Estimates only: a machine-learned model predicted what each named method would give, and no value below is a calculation or measurement. Some random noise has been added.

The complex binding energy for neutral pair from neutral constituents (energy released on pairing) for a F interstitial neighboring a vanadium interstitial in orthorhombic HfO₂ (Pca2₁, orthorhombic), according to ML-estimated HSE06, is 4.9 eV.
The predicted binding energy (> 0 is attractive) for neutral defects for a defect pair of a substitutional Te impurity at the P site and a substitutional Hf impurity at the Ga site in zincblende GaP (F-43m), using ML-estimated HSE06, is 0.2 eV.
ML-estimated HSE06 E$_{bind}$ (neutral defects, isolated defects minus complex) for the complex formed by an interstitial sodium atom and substitutional sodium (Na$_\text{i}$–Na$_\text{Si}$) in Si: about 2.2 eV.
Turning to a Cr(B)-Mo(B) pair in zinc-blende BN, the ML-estimated HSE06 binding energy Eb (positive means attraction) for neutral pair from neutral constituents amounts to 1.0 eV.
ML-estimated HSE06 complex binding energy for neutral defects (> 0 is attractive) for Ag in an interstitial position neighboring Sc in an interstitial position in zincblende BN: about 2.1 eV.
Entry for Ca at the In position adjacent to Sb at the O position in bixbyite diindium trioxide (Ia-3): ML-estimated HSE06 E_bind (positive = bound) for neutral pair from neutral constituents = 1.05 eV.
In ML-estimated HSE06, the Eb (energy released on pairing) for neutral pair from neutral constituents associated with Sc on Hf's site next to interstitial Zn in HfSiO4 (I41/amd) is about 6.18 eV.
Note on Au(111) on TiSi2(001) (C49 type) with 1.3e15 sulfur atoms per square centimetre trapped beneath the film (remark: not checked against measurements): work of separation after relaxation with ML-estimated r²SCAN is 0.27 J/m2.
Using ML-estimated r²SCAN, we find that the energy of segregation (dopant at the optimal interface site minus dopant in the semiconductor) for the Mo_i defect at the interface that Si(100) forms with Sn (remark: an idealized interface) is -0.96 eV.
The short answer is that the ML-estimated HSE06 binding energy (positive if they attract) (between neutral defects) for Nb on Ge's site next to interstitial vanadium in zinc-blende SiGe (F-43m, an ordered alloy) is 1.9 eV.
We report the ML-estimated HSE06 neutral-pair binding energy (positive when the pair is more stable than its separate neutral parts) for a single gold atom replacing W in the first coordination shell of bromine occupying one S site in 1L WS2 as about 3.0 eV.
The ML-estimated HSE06 association energy for neutral pair from neutral constituents (positive means attraction) for the Cr-F pair (Cr_i–F_Si) in zinc-blende Si0.5Ge0.5 (F-43m, #216, an ordered alloy) is 2.20 eV.
For bismuth substituting for Si at the interface of SiGe(100) with an overlayer of Gd (hcp) (remark: an idealized interface), the ML-estimated r²SCAN interface segregation energy (referenced to the dopant inside the semiconductor, negative if the best interface site attracts it) is -2.9 eV.
Density functional theory with ML-estimated r²SCAN puts the relaxed film-substrate work of separation for Bi(0001) on orthorhombic perovskite-type LaScO3(010) with carbon at an areal density of 6.9 nm^-2 trapped beneath the film (remark: not checked against measurements) at 0.2 J/m2.
Here the binding energy (positive if they attract) (between neutral defects) for Fe_i–Ca_Ti in anatase (TiO2) is given by ML-estimated HSE06 as about 4.47 eV.
